At the ML-r2SCAN+U shifted to the HSE06 gap level, V₃Co₂BiO₁₂ (space group P3̄m1, No. 164) shows a Vd of 13.3.
At the ML-r2SCAN level, LaFeCu₄ (space group Pbam, No. 55) shows a highest magnetic moment on any atom of 2.78 Bohr magnetons.
At the ML-r2SCAN level, Fe₄B (space group Pm3̄m, No. 221) shows a N(EF) including spin-orbit coupling of 0.541 per eV per atom.
At the ML-r2SCAN level, TiZn₂Al₅ (space group C2/m, No. 12) shows an Im(ε) at 633 nm of 37.1.
At the ML-r2SCAN level, V₅CrFe₂ (space group I4/mmm, No. 139) shows a product of resistivity and electron mean free path along the least favourable axis of 13.4 ×10⁻¹⁶ Ω m².
According to ML-r2SCAN, Sr2Ni3SiSn4 (space group P-4m2) has a solar-weighted absorptance of an optically thick sample of 42.4 %.
According to ML-r2SCAN+rVV10 shifted to the HSE06 gap, C₁₄H₁₉FS₄ (space group P2₁, No. 4) has a n at 589 nm of 1.86.
According to ML-r2SCAN, lithium samarium double tungstate (space group P2/c, No. 13) has a ΘD from the first moment of the phonon DOS of 728 K.